At the ML-r2SCAN level, Rh$_4$IrCu (space group Pmn2$_1$, No. 31) (remark: probably metallic, and in good metals electrons carry most of the heat) shows a glass limit of κ$_{lat}$ of 1.15 W m-1 K-1.
According to ML-r2SCAN, Ba$_3$Ir$_4$Sn$_4$ (space group I$\bar{4}$3m, No. 217) (remark: probably metallic, and in good metals electrons carry most of the heat) has a glass limit of κ$_{lat}$ of 0.509 W m-1 K-1.
According to ML-r2SCAN+rVV10, Ba$_3$SrPo$_4$ (space group Cmmm, No. 65) has a glass limit of κ$_{lat}$ of 0.280 W m-1 K-1.
According to ML-r2SCAN+U, MgFe$_5$Bi$_4$O$_{14}$ (space group Cmcm, No. 63) has a glass limit of κ$_{lat}$ of 1.05 W m-1 K-1.
According to ML-r2SCAN, Ba$_2$PrNa$_3$O$_6$ (space group P4/mmm, No. 123) has a glass limit of κ$_{lat}$ of 0.85 W m-1 K-1.
According to ML-r2SCAN, LaNi3Au2 (space group P6/mmm) (remark: probably metallic, and in good metals electrons carry most of the heat) has a glass limit of κ$_{lat}$ of 0.713 W m-1 K-1.
At the ML-r2SCAN level, GaAlSn (space group Cm, No. 8) (remark: probably metallic, and in good metals electrons carry most of the heat) shows a glass limit of κ$_{lat}$ of 0.537 W m-1 K-1.
At the ML-r2SCAN level, orthorhombic AgNbSe3 (space group Cmcm, no. 63) (remark: probably metallic, and in good metals electrons carry most of the heat) shows a glass limit of κ$_{lat}$ of 0.604 W m-1 K-1.
According to ML-r2SCAN+rVV10, C$_{11}$H$_9$PN$_2$ (space group P$\bar{1}$, No. 2) has a glass limit of κ$_{lat}$ of 0.93 W m-1 K-1.
At the ML-r2SCAN level, V$_5$Mo$_4$Au (space group P4/mmm, No. 123) (remark: probably metallic, and in good metals electrons carry most of the heat) shows a glass limit of κ$_{lat}$ of 1.02 W m-1 K-1.
According to ML-r2SCAN, Sc$_{18}$Co$_6$Si$_4$Ge (space group R$\bar{3}$m, No. 166) (remark: probably metallic, and in good metals electrons carry most of the heat) has a glass limit of κ$_{lat}$ of 1.02 W m-1 K-1.
According to ML-r2SCAN+U, CaLu$_2$Ti$_3$S$_4$O$_5$ (space group P$\bar{1}$, No. 2) has a glass limit of κ$_{lat}$ of 1.04 W m-1 K-1.
At the ML-r2SCAN level, NaY2GaGe2O9 (space group P3) shows a glass limit of κ$_{lat}$ of 1.35 W m-1 K-1.
At the ML-r2SCAN level, Ba$_2$MgGa$_3$Pd$_4$ (space group P$\bar{4}$m2, No. 115) (remark: probably metallic, and in good metals electrons carry most of the heat) shows a glass limit of κ$_{lat}$ of 0.466 W m-1 K-1.
At the ML-r2SCAN+rVV10 level, V$_5$Te$_8$Se$_3$SO$_2$ (space group Pm, No. 6) (remark: probably metallic, and in good metals electrons carry most of the heat) shows a glass limit of κ$_{lat}$ of 0.421 W m-1 K-1.
At the ML-r2SCAN level, Yb$_2$Ta$_4$In$_6$Si$_4$Ag (space group Pm, No. 6) (remark: probably metallic, and in good metals electrons carry most of the heat) shows a glass limit of κ$_{lat}$ of 0.678 W m-1 K-1.
According to ML-r2SCAN+rVV10, Cs$_2$LiYI$_6$ (space group P$\bar{3}$m1, No. 164) has a glass limit of κ$_{lat}$ of 0.221 W m-1 K-1.
At the ML-r2SCAN level, ZnSc$_2$Al$_2$ (space group Im$\bar{3}$, No. 204) (remark: probably metallic, and in good metals electrons carry most of the heat) shows a glass limit of κ$_{lat}$ of 1.12 W m-1 K-1.
At the ML-r2SCAN+U level, Sr$_2$VPtO$_6$ (space group P2$_1$/c, No. 14) shows a glass limit of κ$_{lat}$ of 1.28 W m-1 K-1.
According to ML-r2SCAN, BaSrGa$_4$Pd$_4$ (space group Pmn2$_1$, No. 31) (remark: probably metallic, and in good metals electrons carry most of the heat) has a glass limit of κ$_{lat}$ of 0.516 W m-1 K-1.
At the ML-r2SCAN level, TiSmTa$_2$Ge$_2$ (space group I4mm, No. 107) (remark: probably metallic, and in good metals electrons carry most of the heat) shows a glass limit of κ$_{lat}$ of 0.734 W m-1 K-1.
According to ML-r2SCAN+U, Mg$_2$VO$_4$ (space group I4$_1$/amd, No. 141) has a glass limit of κ$_{lat}$ of 1.86 W m-1 K-1.
According to ML-r2SCAN, Sc4Cr6Ga2AgPd2 (space group Cmcm) (remark: probably metallic, and in good metals electrons carry most of the heat) has a glass limit of κ$_{lat}$ of 0.89 W m-1 K-1.
According to ML-r2SCAN, Y5Pd4Si6 (space group Immm) (remark: probably metallic, and in good metals electrons carry most of the heat) has a glass limit of κ$_{lat}$ of 0.99 W m-1 K-1.